Machine-learning estimates, not calculations

With ML-predicted r2SCAN+rVV10, we obtain for an orthorhombic Ti3B4(001)/orthorhombic PtO2(100) junction (remark: this method failed a lab check: work of separation) a work of separation W_sep of 5.7 J/m^2.
Calculations on a hexagonal GdInO3(10-10)/zircon-type HfSiO4(100) junction with ML-predicted r2SCAN+rVV10 yield a work of separation W_sep of 1.8 J/m^2.
Calculations on a cubic MgPd(111)/CsCl-type NdCd(100) junction with ML-predicted r2SCAN+rVV10 yield a work of separation W_sep of 2.8 J/m^2.
Calculations on P4/mmm CuAu(110) on Fm-3m Cu(111) with ML-predicted r2SCAN+rVV10 yield a work of separation W_sep of 3 J/m^2.